ML-DFT-r2SCAN gives largely disordered Zr3Ni on amorphous ZrO2 (remark: a learned potential made the glass; this method failed a lab check) an effective gate work function φm,eff of 3.62 eV.

ML-DFT-HSE06 gives AgIn2S3Cl (R-3m) a high-frequency dielectric constant ε∞ of 5.60.

ML-DFT-HSE06 predicts that AgMgCl3 (#148) has a predicted bandgap energy of 4.56 eV.

ML-DFT-r2SCAN gives paired Y-on-Mg and Mg-on-Y antisites in YMg4Zn (#51) (charge: 0) an energy cost of swapping two nearby atoms of 0.99 eV.

ML-DFT-r2SCAN gives paired Ga-on-Sn and Sn-on-Ga antisites in Co2NiGaSn2 (#65) (charge: 0) an energy cost of swapping two nearby atoms of 0.31 eV.

ML-DFT-r2SCAN gives Y2NiSiO6 (#142) (remark: without LO-TO splitting) a highest phonon wavenumber at q = 0 (without LO–TO splitting) of 906 1/cm.

ML-r²SCAN+rVV10 predicts that Ir(111) on RhSi(001) (FeSi structure) (remark: this method failed a lab check) has a work of separation (WoS) of 3.99 J/m2.

ML-DFT-r2SCAN predicts that the ZrO2–La3Mn interface (remark: a learned potential made the glass) has a work of adhesion Wad for rigid separation of 3.66 J/m2.

ML-r²SCAN+rVV10 gives ThTe2I2 (2L) (remark: this method failed a lab check) an interlayer separation energy of 0.214 J/m2.

ML-r²SCAN+rVV10 gives amorphous As31Ge26Sb25Nb18 (remark: a learned potential made the glass) an elastic modulus of 58 GPa.

ML-DD-RSH-CAM gives a Li-for-Be substitution in BeSiAsP (#24) (remark: further charges may be stable) an ε(0/−) − Ev of 0.05 eV.

ML-DFT-r2SCAN gives Pb5TeO8 (#14) a mh of 3.01 m0.